Calculated results with some random noise added

approximate hybrid DFT (HSE06) predicts that the vacancy–Zn complex (V_Ga–Zn_Ga) in cubic gallium arsenide (remark: Zn_Ga–v_Ga can rearrange into a lower defect) has a transition level below conduction band (-3/-4) of -0.08 eV.
approximate hybrid DFT (HSE06) gives O on N's site next to Si on B's site in h-BN (P63/mmc) a transition level below conduction band (+1/0) of 3.49 eV.
approximate hybrid DFT (HSE06) predicts that the Y–In complex (Y_Sn–In_Sn) in α-tin monoxide (P4/nmm) has a binding energy (positive if they attract) (Fermi level at the valence band's top) of 0.47 eV.
approximate hybrid DFT (HSE06) gives the vacancy–F complex (V_Hf–F_O) in ordered Hf0.5Zr0.5O2 (Pc) (atomically ordered alloy) (remark: the host may rearrange around F_O–v_Hf(0); F_O–v_Hf can rearrange into a lower defect; v_Hf(0) can rearrange into a lower defect; the host may rearrange around v_Hf(0); v_Hf can rearrange into a lower defect) a binding energy (positive if they attract) (between neutral defects) of 4.77 eV.